Rough figures, taken from calculations and perturbed at random

HfO2 [Pca21], Ta-on-Hf substitution directly beside substitutional Al on the Hf site by approximate HSE06 -> ε(0/-1) above the valence band maximum 5.5 eV